Estimated by a model fitted to DFT

hexagonal GaN, interstitial Be next to interstitial Ni / ML-HSE06 (remark: shallow levels aren't counted) / +2/0 thermodynamic level (from VBM): 3 eV